- HfNbCO (10-14) (R3m, No. 160): ML-BEEF-vdW, on RPBE's structures BEEF-vdW adsorption energy of OH -1.6 eV
- LaY3Si6Ag18Pd2 (001) (P4/mmm, No. 123): ML-RPBE ΔE_S (RPBE) -1.4 eV
- ZrZn2Al (111) (P4/mmm, No. 123): ML-RPBE ΔE_O (RPBE) -1.7 eV
- ordered Hg0.75Mg0.25Te (100) (P-43m, No. 215): ML-RPBE ΔE_N (RPBE) 2.4 eV
- SiGePtAu (001) (Immm, No. 71): ML-RPBE ΔE_O (RPBE) 0.3 eV
- MgBeSeS (11-20) (P3m1, No. 156): ML-r²SCAN meta-GGA (r2SCAN) adsorption energy for *Cl 0.0 eV
- CsZnScSe2S (131) (Cmcm, No. 63): an ML model of the study of adsorption in HSE06+D4 (starting from r2SCAN+rVV10's structures) E_ads of CO (HSE06+D4) -0.5 eV
- Ga4RhAu (001) (C2/m, No. 12): ML-RPBE ΔE_O (RPBE) 0.7 eV
- Hf3SiC2 (10-10) (P63/mmc, No. 194): ML-r²SCAN *CO adsorption energy ΔE from r2SCAN -1.7 eV
- W2Te3 (P-31c), (2-1-12) surface: an ML model of the study of adsorption in HSE06 (starting from r2SCAN's structures) E_ad of O using HSE06 1.0 eV
- Sr2CuAsN (011) (P21/m, No. 11): an ML model of the study of adsorption in HSE06+D4 (starting from r2SCAN's structures) energy change on oxygen adsorption using the HSE06 hybrid functional with Grimme's D4 dispersion 0.1 eV
- Cd2Pu9Se16 (P-1), (100) surface: an ML model of the study of adsorption in HSE06 (starting from r2SCAN+rVV10's structures) E_ad of S using HSE06 -0.4 eV
- HfW2Fe9 (R-3m), (12-32) surface: ML-r²SCAN *H2O adsorption energy ΔE from r2SCAN -0.9 eV
- Co2Ni2YSi6 (10-11) (P-6m2, No. 187): ML-r²SCAN meta-GGA (r2SCAN) adsorption energy for *S -2.0 eV
- SrPtSi2 (001) (Cmcm, No. 63): ML-RPBE ΔE_H (RPBE) -0.3 eV
- Zr3Cu4Zn2 (01-14) (P-3m1, No. 164): ML-BEEF-vdW, on RPBE's structures BEEF-vdW adsorption energy of CO -2.4 eV
- Y3Rh2Pd (102) (P4/mmm, No. 123): ML-RPBE ΔE_N (RPBE) -0.8 eV
- Mn17Al7Si9C (P-421m), (110) surface: ML-RPBE ΔE_C (RPBE) 1.8 eV
- KGdAg2P2 (01-11) (P-3m1, No. 164): ML-RPBE ΔE_S (RPBE) -0.9 eV
- Mn3Te8 (10-11) (R-3, No. 148): an ML model of the study of adsorption in HSE06+D4 (starting from r2SCAN+rVV10's structures) E_ads of CO (HSE06+D4) -0.5 eV
- Fe2Pd6B (Fm-3m), (111) surface: ML-RPBE ΔE_H (RPBE) -0.3 eV
- GaCuP2 (P4/nmm), (102) surface: an ML model of the study of adsorption in HSE06+D4 (starting from r2SCAN's structures) energy change on hydrogen adsorption using the HSE06 hybrid functional with Grimme's D4 dispersion -0.5 eV
- La4Ti4ZnN2O3 (001) (Cm, No. 8): ML-RPBE ΔE_H (RPBE) -0.7 eV
- Sn3AsTe4 (11-20) (R3m, No. 160): an ML model of the study of adsorption in HSE06 (starting from r2SCAN+rVV10's structures) E_ad of S using HSE06 0.3 eV